SmNd2O4Br (P21212) was studied in ML-r²SCAN, where its hole mass equals 2.96 m_e.

Within ML-r²SCAN, PrPaO4 (I41/amd) is found to have a hole mass of 1.49 m_e.

CsClO4 (F-43m) was studied in ML-r²SCAN, where its hole mass equals 8.9 m_e.

Sr6AsP3 (R3) was studied in ML-r²SCAN+rVV10, where its hole mass equals 3.9 m_e.

Ga24ZrGe5O48 (P2/m) was studied in ML-r²SCAN, where its hole mass equals 7.7 m_e.

LaBiO3 (C2/m) was studied in ML-r²SCAN, where its hole mass equals 2.79 m_e.

Na2Ni5O10 (Fddd) was studied in ML-r²SCAN+U, where its hole mass equals 4.3 m_e.

Ag2W2O7 (P-1) was studied in ML-r²SCAN+rVV10, averaged at 300 K, where its mean hole mass equals 2.78 mₑ.

BeSi4O9 (P42) was studied in ML-r²SCAN, where its hole mass equals 6.6 m_e.

Within ML-r²SCAN+rVV10, Cd3In2Sb4Se6S6 (C2) is found to have a hole mass of 1.28 m_e.

CdFeMo2As2O11 (F222) was studied in ML-r²SCAN+U, where its hole mass equals 14.9 m_e.

Within ML-r²SCAN, AlSnF7 (Imma) is found to have a hole mass of 7.5 m_e.